ML-r2SCAN gives Ba3SnS4 (space group Pm-3m) an enthalpy of formation of -1.91 eV atom⁻¹. ML-r2SCAN predicts that a-Al₀.₄₆B₀.₂₇Mg₀.₁₄Si₀.₁₃O₀.₇₅N₀.₅ (remark: a learned potential made the glass) has a zero-frequency dielectric constant of 8.0. ML-r²SCAN+rVV10 predicts that CuPSe₃ (space group #148) has an estimated band-gap energy of 0.22 eV. ML-r2SCAN predicts that Zr and C on each other's sites in Zr4C3 (space group R-3m) (charge: 0) has a swap energy ΔE_swap for two nearby atoms of 8.67 eV. ML-r²SCAN+rVV10 predicts that a-La₂O₃-CaO-SnO₂ (molar ratio 27.4:48.4:24.2) (remark: a learned potential made the glass) has a formation energy per atom (E_form) of -3.10 eV atom⁻¹. ML-r²SCAN with HSE06 band edges gives K_Ba in BaSiN₂ (space group #64) (at the defect's most favorable μ limit) (remark: further charges may be stable) a formation energy with the Fermi level at midgap of -0.34 eV. ML-r²SCAN+rVV10 predicts that a-Sn₄₄S₃₄As₂₂ (remark: a learned potential made the glass) has a formation energy per atom (E_form) of -0.15 eV atom⁻¹. ML-HSE06 gives MgCaSn2As4 (space group I-4) an estimated band-gap energy of 1.19 eV. ML-HSE06 predicts that Pa_Ta in tantalum protactinium oxide Ta₉PaO₂₅ (space group #82) (remark: further charges may be stable) has a (−/0) charge transition level above the VBM of 1.04 eV. ML-r2SCAN predicts that Pr₂O₂(CO₃) (space group #42) has an enthalpy of formation of -2.98 eV atom⁻¹. ML-r2SCAN gives Ca4AgSr3 (space group Pmm2) an enthalpy of formation of -0.07 eV atom⁻¹. ML-HSE06 predicts that Rb₃TeO₄Cl (space group #8) has an estimated band-gap energy of 4.64 eV.